Surrogate-model predictions

* zinc-blende InP, P<sub>In</sub>–W<sub>In</sub> pair: surrogate hybrid DFT (HSE06) binding energy (positive if they attract) (P_In(0) + W_In(+1) → P_In–W_In(+1)) 0.64 eV
* 2H-AlN, Fe<sub>Al</sub>–Zn<sub>Al</sub> pair: surrogate hybrid DFT (HSE06) (remark: shallow levels aren't counted) transition level above valence band (+1/0) 0.23 eV